Within ML-r²SCAN, a PdSn/4H-SiC(000-1) Schottky contact is found to have an interface energy of 1.7 J/m². a NbIr3/InAlP2(001) Schottky contact was studied in ML-r²SCAN, where its interface energy equals 0.8 J/m². a HfSi2/GaN(0001) Schottky contact was studied in ML-r²SCAN, where its interface energy equals 0.3 J/m². a Ni3B/diamond(111) Schottky contact was studied in ML-r²SCAN, where its interface energy equals 3.5 J/m².